According to ML-DFT (r2SCAN), cubic Mn-Ni-Pt compound MnNi2Pt3 in Fd-3m has an energetic preference for ferromagnetism over the lowest-lying alternative ordering of 12 meV per magnetic atom.

According to ML-DFT (r2SCAN), cubic Zr4MnRuO (zirconium manganese ruthenium oxide) in F-43m has an energetic preference for ferromagnetism over the lowest-lying alternative ordering of -34 meV per magnetic atom.

At the ML-DFT (r2SCAN) level, monoclinic Hf2Mn3Si4 (hafnium manganese silicide) in P21/c shows an energetic preference for ferromagnetism over the lowest-lying alternative ordering of -20 meV per magnetic atom.

At the ML-DFT (r2SCAN) level, orthorhombic Tb2CuO4 (terbium copper oxide) in Cmce (remark: 4f moments left out) shows an energetic preference for ferromagnetism over the lowest-lying alternative ordering of -110 meV per magnetic atom.

According to ML-DFT (r2SCAN), monoclinic Mn3WO5 (manganese tungsten oxide) in P21 has an energetic preference for ferromagnetism over the lowest-lying alternative ordering of -119 meV per magnetic atom.

At the ML-DFT (r2SCAN) level, triclinic CaMn2N (calcium manganese nitride) in P1 shows an energetic preference for ferromagnetism over the lowest-lying alternative ordering of -221 meV per magnetic atom.

According to ML-DFT (r2SCAN), rhombohedral Al17VB36 (aluminum vanadium boride) in R-3m has an energetic preference for ferromagnetism over the lowest-lying alternative ordering of -3 meV per magnetic atom.

According to ML-DFT (r2SCAN), monoclinic Bi3Ni3O11 (bismuth nickel oxide) in Cc has an energetic preference for ferromagnetism over the lowest-lying alternative ordering of -5 meV per magnetic atom.

According to ML-r2SCAN+U, orthorhombic Ni5ZrO4(AcO3)2 in Pmc21 has an energetic preference for ferromagnetism over the lowest-lying alternative ordering of -84 meV per magnetic atom.

According to ML-r2SCAN+U, Ni8CrRh15O32 in Cm has an energetic preference for ferromagnetism over the lowest-lying alternative ordering of -8 meV per magnetic atom.

At the ML-r2SCAN+U level, Sm9Co8Ge12O48 in P1 (remark: 4f moments left out) shows an energetic preference for ferromagnetism over the lowest-lying alternative ordering of -4 meV per magnetic atom.

According to ML-DFT (r2SCAN), orthorhombic Mn2PtGe3 (manganese platinum germanide) in P212121 has an energetic preference for ferromagnetism over the lowest-lying alternative ordering of -24 meV per magnetic atom.